# Values estimated by a neural network for known or invented materials (not first-principles results)

ML-DFT (r2SCAN) gives Y14AlGaAs7N9 (Pna21, no. 33) an E_b (electron polaron) of 43 meV.